Estimated by a model fitted to DFT

According to ML-predicted HSE06, diffusing Ni interstitials in charge state +1 in germanium has a migration barrier of 0.14 eV. According to ML-r2SCAN, N_O bound to a nearest-neighbour O vacancy [+3] in ZrO2 (tetragonal) has an activation energy for migration of 1.04 eV.